Estimates for ideal, clean interfaces

strontium hafnate (010) on a cadmium germanium arsenide (100) substrate by surrogate r²SCAN+rVV10 -> ideal work of separation 1.2 J/m2